Surrogate-model predictions

* Pm-3m BaMoO3(110) on I-42d MgSiAs2(101): ML-estimated r2SCAN+rVV10 (remark: this method failed a lab check: work of separation) separation work 1.24 J/m²
* Fm-3m ThP(100) on I-42d ZnSiAs2(101): ML-estimated r2SCAN+rVV10 (remark: this method failed a lab check: work of separation) separation work 0.82 J/m²
* Cu2ZnGeTe4(001) covered by NiSb(10-11): ML-estimated r2SCAN+rVV10 (remark: this method failed a lab check: work of separation) separation work 1.66 J/m²
* TiAl(101) on Sn-ended Ti2SnC(0001) (211 MAX structure): ML-estimated r2SCAN+rVV10 (remark: this method has passed no lab check, and failed one on pairs that react) ideal work of separation (W_sep) 2.8 J/m²